A fitted model's guesses.

SrTa2O6 (strontium tantalum oxide) [#162], (Ta_Sr + Sr_Ta) defect complex, charge: 0 | ML-DFT-r2SCAN | energy cost of swapping two nearby atoms: 6.17 eV
SrNiP (strontium nickel phosphide) [#194], (Ni_Sr + Sr_Ni) defect complex, charge: 0 | ML-DFT-r2SCAN | energy cost of swapping two nearby atoms: 5.25 eV
C9H12N8 [#16], (H_C + C_H) defect complex, charge: 0 | ML-DFT-r2SCAN | energy cost of swapping two nearby atoms: 0.62 eV
intermetallic BaCr2Al20 [#227], (Al_Cr + Cr_Al) defect complex, charge: 0 | ML-DFT-r2SCAN | energy cost of swapping two nearby atoms: 1.43 eV
intermetallic NbNiRuRh [#47], (Ru_Rh + Rh_Ru) defect complex, charge: 0 | ML-DFT-r2SCAN | energy cost of swapping two nearby atoms: -0.01 eV
BaCaC2O6 [#15], (Ca_C + C_Ca) defect complex, charge: 0 | ML-DFT-r2SCAN | energy cost of swapping two nearby atoms: 4.67 eV
intermetallic NbAu2 [#191], (Au_Nb + Nb_Au) defect complex, charge: 0 | ML-DFT-r2SCAN | energy cost of swapping two nearby atoms: 2.68 eV
Hf2SnO6 [P21/c], Hf and Sn on each other's sites, charge: 0 | ML-DFT-r2SCAN | energy cost of swapping two nearby atoms: -0.05 eV
In3Hf3Li4O12I [#218], (Hf_In + In_Hf) defect complex, charge: 0 | ML-DFT-r2SCAN | energy cost of swapping two nearby atoms: 0.55 eV
Cd3ZnTe4 (cadmium zinc telluride) [#215], (Cd_Zn + Zn_Cd) defect complex, charge: 0 | ML-r2SCAN+rVV10 | energy cost of swapping two nearby atoms: -0.05 eV
intermetallic Ca2AgZn4Ga3 [#115], (Ga_Zn + Zn_Ga) defect complex, charge: 0 | ML-DFT-r2SCAN | energy cost of swapping two nearby atoms: -0.13 eV
Na4Bi3 [Immm], Bi and Na on each other's sites, charge: 0 | ML-DFT-r2SCAN | energy cost of swapping two nearby atoms: 1.25 eV